Machine-learning estimates, not calculations

| compound | theory | remark | work of separation W_sep [J/m^2] |
|---|---|---|---|
| V3Ge(110)/TaSi2(10-10) | ML-predicted r2SCAN+rVV10 | - | 5.73 |
| Pm-3m HfRu(110) on Pmmn RuB2(110) | ML-predicted r2SCAN+rVV10 | - | 5.03 |
| CoGa3(100)/MoB(001) | ML-predicted r2SCAN+rVV10 | - | 3.14 |
| Fd-3m ZrW2(100) on Cmcm Pd3Te2(010) | ML-predicted r2SCAN+rVV10 | - | 3.93 |
| SmRh(110)/CaBr2(010) | ML-predicted r2SCAN+rVV10 | this method failed a lab check: work of separation | 0.62 |
| Ti8C5(01-12)/VN(100) | ML-predicted r2SCAN+rVV10 | - | 2.28 |
| Ta2C(01-11)/ZrB2(11-20) | ML-predicted r2SCAN+rVV10 | - | 4.52 |
| NdMg2(111)/PdCu3(111) | ML-predicted r2SCAN+rVV10 | - | 2.69 |
| Fd-3m PrMg2(110) on Fm-3m YPo(100) | ML-predicted r2SCAN+rVV10 | - | 1.28 |
| Cmm2 V2MoO8(010) on I-4 Cu2ZnSnS4(100) | ML-predicted r2SCAN+rVV10 | - | 0.32 |
| LaAsTe(001)/KSnAs(10-10) | ML-predicted r2SCAN+rVV10 | - | 0.65 |
| interface between V(110) and fluorite-structured BaF2(111) | ML-predicted r2SCAN+rVV10 | this method failed a lab check: a work of adhesion's change between two substrates | 0.84 |
| Al(110)/Cu15Si4(110) | ML-predicted r2SCAN+rVV10 | - | 2.94 |
| Pm-3m TlBr(110) on P63/mmc WSe2(0001) | ML-predicted r2SCAN+rVV10 | - | 0.32 |
| HoTl(110)/DyCl3(001) | ML-predicted r2SCAN+rVV10 | this method failed a lab check: work of separation | 1.02 |
| RhSi(100)/LuN(100) | ML-predicted r2SCAN+rVV10 | this method failed a lab check: work of separation | 2.24 |